Crystal & Symmetry & Method & Surface energy σ [J/m2] \\
\hline
HfZrCo (311) surface & No. 69 & ML-r2SCAN meta-GGA & 1.98 \\